Estimates from a network trained on simulations for known or invented materials

[ML-r²SCAN+rVV10] C7H19IN2 (No. 4): electron effective mass = 1.5 m0
[ML-DFT-r2SCAN] K2PbSi3O9 (No. 176), (11-21) surface plane: γ_surf = 1.0 J/m^2